According to ML-r2SCAN+rVV10, TiBa₄As₄ [P4₂/nmc, tetragonal] has an elastic constant (C13) of 25 GPa.
According to ML-r2SCAN+rVV10, C₂₈H₂₆Cu₂N₆Sb₄ [P1̄, triclinic] has an elastic constant (C13) of 10 GPa.
At the ML-r2SCAN+rVV10 level, CaSrAs₄F₂₄ [P2, monoclinic] shows an elastic constant (C13) of 11 GPa.
At the ML-r2SCAN level, GaFeLaN [P4/nmm, tetragonal] shows an elastic constant (C13) of 68 GPa.
According to ML-r2SCAN, Ru₅Se₈ [C2/m, monoclinic] has an elastic constant (C13) of 55 GPa.
At the ML-r2SCAN level, MgIr5In4 [P4/mmm] shows an elastic constant (C13) of 158 GPa.
At the ML-r2SCAN level, MnCaGe [P4/nmm, tetragonal] shows an elastic constant (C13) of 31 GPa.
At the ML-r2SCAN level, Ru₂Nb₂La [I4/mmm, tetragonal] shows an elastic constant (C13) of 109 GPa.
At the ML-r2SCAN level, Ga₅Fe₂Y [Immm, orthorhombic] shows an elastic constant (C13) of 56 GPa.
At the ML-r2SCAN level, Sc6RuSb5 [Cmmm] shows an elastic constant (C13) of 58 GPa.
At the ML-r2SCAN level, Al₃AgPd₁₂ [P4/mmm, tetragonal] shows an elastic constant (C13) of 160 GPa.
At the ML-r2SCAN level, Cu₃PbS₃ [R3̄, rhombohedral] shows an elastic constant (C13) of 39 GPa.
According to ML-r2SCAN, NiRhIr2 [I-4m2] has an elastic constant (C13) of 217 GPa.
According to ML-r2SCAN+U, WVBa₂O₆ [P2/c, monoclinic] has an elastic constant (C13) of 89 GPa.
At the ML-PBEsol+U level, MgEu₂Ge₂O₇ [P4̄2₁m, tetragonal] shows an elastic constant (C13) of 58 GPa.
At the ML-r2SCAN level, NiInGeS3 [P2/c] shows an elastic constant (C13) of 25 GPa.